Estimates, from a fitted model

Columns: ML-estimated band gap [eV]; ML-estimated heat of formation [eV/atom]
CuZnGeS$_{4}$ (I-4, No. 82) | 2.25, -0.61
Cu$_{4}$Te$_{6}$Br$_{6}$O$_{13}$ | 2.23, -0.9
Tl$_{6}$Cu$_{0.95}$Sr$_{0.05}$Te$_{2}$O$_{10}$ | 2.30, -1.0
Na$_{1.99}$Cu$_{0.01}$Se | 2.05, -1.2
CsFeO2 | 3.10, -1.8
Cu$_{3}$TbLiTe$_{4}$ | 0.95, -0.72
Rb$_{0.9}$K$_{0.1}$InTe$_{3}$O$_{8}$ | 3.89, -1.4
Ge0.2H6C6.8N4O4 | 3.23, -0.31
Mn12Si17Eu7.25Pr0.75O58 | 2.55, -3.0
GeB$_{2}$S$_{5}$ | 2.97, -0.50
Os$_{0.32}$Ru$_{0.68}$AsS | 1.12, -0.54
Rb$_{4}$As$_{0.95}$Sb$_{0.05}$P$_{4}$Se$_{12}$ | 1.93, -0.62
CsPbBr$_{2.6}$I$_{0.4}$ | 2.29, -1.4
Ir$_{0.8645}$Pt$_{0.0455}$Se$_{2}$ (Pa-3, No. 205) | 0.68, -0.39
Pnma BaTm2Se3.25S0.75 | 2.32, -2.3
CuNaCs$_{2}$F$_{6}$ | 2.96, -2.6
Te2As2O9 | 3.93, -1.3
Ga$_{2}$Na$_{2}$Ge$_{4}$Se$_{9}$ | 2.12, -0.60
HfTe$_{0.3}$S$_{1.7}$ | 1.10, -1.7
Te$_{0.97}$PbBr$_{0.03}$ | 0.33, -0.37
HgSrSiSe₄ (Ama2, #40) | 2.61, -1.0
Na$_{2}$ZnSi$_{1.5}$Ge$_{0.5}$Se$_{6}$ | 2.65, -0.8
P-1 Tl0.98Na0.02InP2Se6 | 1.92, -0.37
In$_{1.4}$Cu$_{0.6}$Se$_{2.6}$ | 1.03, -0.57
Cd$_{11}$La$_{3}$Sr$_{4}$P$_{13}$ | 1.02, -0.8
Ge$_{2}$NBr | 2.09, -0.24
Tm₂CuAs₂O₇ | 2.46, -2.4
K6Rb3In11Te3Se18 | 2.02, -1.0
I41/amd Y0.2Yb0.8AsO4 | 4.14, -2.6
KMgP2S6 | 3.30, -0.9
La$_{2}$MnBe$_{2}$S$_{4.2}$O$_{2.8}$ | 2.18, -2.3
ScTeBr | 1.54, -1.6